gallium tantalum fluoride (GaTaF6) (R-3) was studied in ML-DFT-r2SCAN, where its dE_g/dP equals -234 meV/GPa.
intermetallic Sr2CaPd7Ni2 (R-3m) was studied in ML-DFT-r2SCAN, where its reflectivity at 650 nm equals 59 %.